Estimates from a network trained on simulations

Y2ZnPo5Bi2 [P4/nmm], (111) surface | ML-r²SCAN | vacuum work function: 4.09 eV
Rh-doped Pd at 550 K | ML-r²SCAN | free energy of grain boundary segregation: -0.11 eV
Ti₁₄Li₇Sr₃B₃O₃₆ [Pm, monoclinic] | ML-SCAN | predicted band-gap energy: 0.00 eV
In₄IrNiSr₂ [P3m1, trigonal] | ML-r²SCAN | bulk modulus K: 54 GPa
Fd-3m ZrMo2(111) on Fd-3m Si(100), fit 4 | ML-r²SCAN+rVV10 (remark: this method failed a lab check) | work of interfacial separation: 4.47 J m-2
In₂Ti₅Sb [I4/mcm, tetragonal] | ML-r²SCAN+rVV10 | plasma energy: 2.00 eV
Mo₃FeU₂O₁₅ [P4, tetragonal] | ML-r²SCAN+U | clamped-ion dielectric permittivity ε(∞): 5.04
TaAg₃S₄ [P4̄3m, cubic], Cl incorporated on the S sublattice, at the chemical potential limit most favorable to the defect | ML-r²SCAN+rVV10 with HSE06 band edges (remark: further charges may be stable) | formation energy (EF = Eg/2): 1.92 eV
CoSi (100)/SrTa₂O₆ (101) junction | ML-r²SCAN+rVV10 (remark: this method failed a lab check) | work of interfacial separation: 0.98 J m-2
amorphous Ta62Zr24Sc14 oxide | ML-r²SCAN (remark: a learned potential made the glass) | static dielectric constant: 20.0
Fe₅Pd₈Ta₃ [I4/mmm, tetragonal], neutral Ta vacancy, Ta-rich regime | ML-r²SCAN | E_f: 2.11 eV
YRh on a N-terminated diamond (110) substrate | ML-r²SCAN with HSE06 band edges (remark: this method failed a lab check) | Ec − EF at the interface: 2.59 eV
amorphous Al81N19 at 2.539 g/cm³ | ML-r²SCAN+rVV10 (remark: a learned potential made the glass) | ΔEf: -0.28 eV/atom
LaSBr [Pbca], (100) surface | ML-r²SCAN | IP: 6.53 eV
amorphous 68SiO₂–32ZrO₂ (mol%) | ML-r²SCAN+rVV10 (remark: a learned potential made the glass) | ΔEf: -3.15 eV/atom
YLa₃Se₆ [R3̄, rhombohedral] | ML-r²SCAN+rVV10 | effective mass of electrons: 2.54 m_e